Surrogate-model predictions

tetragonal SrZnF₄(001) covered by orthorhombic ScGe(010) by ML-estimated r2SCAN+rVV10 (remark: this method failed a lab check: work of separation) => work per unit area to separate the interface into two free surfaces 1.19 J/m2
orthorhombic LaGaO₃(001) covered by W(110) (Im3̄m) by ML-estimated r2SCAN+rVV10 (remark: this method failed a lab check: work of separation) => work per unit area to separate the interface into two free surfaces 2.39 J/m2
cubic Ir(110) covered by tetragonal Hf₂Ge(112) by ML-estimated r2SCAN+rVV10 => work per unit area to separate the interface into two free surfaces 5.24 J/m2
Im-3m W(100) on P6/mmm BaAg5(0001) by ML-estimated r2SCAN+rVV10 => work per unit area to separate the interface into two free surfaces 2.86 J/m2
tetragonal Hf₂Si(001) covered by orthorhombic Nb₂B₃(010) by ML-estimated r2SCAN+rVV10 => work per unit area to separate the interface into two free surfaces 4.74 J/m2
Pt₃Sn(111)/wurtzite-structured BeO(101̄0) by ML-estimated r2SCAN+rVV10 (remark: this method failed a lab check: a work of adhesion's change between two substrates) => reversible work per unit area to separate the interface into two free surfaces 0.56 J/m2
Fd-3m Bi2Ir2O7(111) on R-3m KLaO2(0001) by ML-estimated r2SCAN+rVV10 (remark: this method failed a lab check: work of separation) => work per unit area to separate the interface into two free surfaces 0.83 J/m2
orthorhombic AlGaN₂(010) [wurtzite (10-10)] covered by tetragonal W₅Si₃(100) by ML-estimated r2SCAN+rVV10 (remark: this method failed a lab check: work of separation) => work per unit area to separate the interface into two free surfaces 1.91 J/m2
P63/mmc Sr(10-11) on I-43d Y2C3(100) by ML-estimated r2SCAN+rVV10 => work per unit area to separate the interface into two free surfaces 1.55 J/m2
W(110) on VN(001) (rock salt structure) by ML-estimated r2SCAN+rVV10 (remark: this method has passed no lab check, and failed one on pairs that react) => reversible work per unit area to separate the interface into two free surfaces 2.9 J/m2
cubic Cu₃VSe₄(100) covered by cubic PaAs(100) by ML-estimated r2SCAN+rVV10 (remark: this method failed a lab check: work of separation) => work per unit area to separate the interface into two free surfaces 1.13 J/m2
cubic CdTe(110) covered by orthorhombic La₃TaO₇(001) by ML-estimated r2SCAN+rVV10 => work per unit area to separate the interface into two free surfaces 0.54 J/m2
rhombohedral Ni₃C(011̄2) covered by cubic SmRh(110) by ML-estimated r2SCAN+rVV10 => work per unit area to separate the interface into two free surfaces 3.47 J/m2
rhombohedral B(112̄0) covered by orthorhombic ScAlO₃(001) by ML-estimated r2SCAN+rVV10 => work per unit area to separate the interface into two free surfaces 2.09 J/m2
rhombohedral Ni₃Se₂(011̄2) covered by TiSi₂(010) (Cmcm) by ML-estimated r2SCAN+rVV10 => work per unit area to separate the interface into two free surfaces 2.3 J/m2
rhombohedral KNdS₂(101̄4) covered by hexagonal Dy(0001) by ML-estimated r2SCAN+rVV10 (remark: this method failed a lab check: work of separation) => work per unit area to separate the interface into two free surfaces 1.27 J/m2
rhombohedral Ti₅Al₂C₃(0001) covered by cubic LaRu₂(110) by ML-estimated r2SCAN+rVV10 => work per unit area to separate the interface into two free surfaces 4.18 J/m2
orthorhombic Bi₂O₂S(110) covered by cubic TiW(110) [bcc (110)] by ML-estimated r2SCAN+rVV10 (remark: this method failed a lab check: work of separation) => work per unit area to separate the interface into two free surfaces 3.02 J/m2
hexagonal PtSb(101̄0) covered by tetragonal Hf₂Ge(101) by ML-estimated r2SCAN+rVV10 => work per unit area to separate the interface into two free surfaces 2.35 J/m2
tetragonal RuO₂(110) covered by cubic Pb(100) by ML-estimated r2SCAN+rVV10 => work per unit area to separate the interface into two free surfaces 1.39 J/m2
orthorhombic LiC(011) covered by trigonal La₂O₃(0001) by ML-estimated r2SCAN+rVV10 => work per unit area to separate the interface into two free surfaces 0.62 J/m2
hexagonal MoTe₂(0001) covered by cubic Cr₃Si(111) by ML-estimated r2SCAN+rVV10 (remark: this method failed a lab check: work of separation) => work per unit area to separate the interface into two free surfaces 1.72 J/m2
orthorhombic Sr₃SiO(100) covered by cubic TiNiSn(110) by ML-estimated r2SCAN+rVV10 => work per unit area to separate the interface into two free surfaces 1.57 J/m2
tetragonal InGaSb₂(100) [zincblende (110)] covered by cubic Bi₂Sn₂O₇(110) by ML-estimated r2SCAN+rVV10 => work per unit area to separate the interface into two free surfaces 0.71 J/m2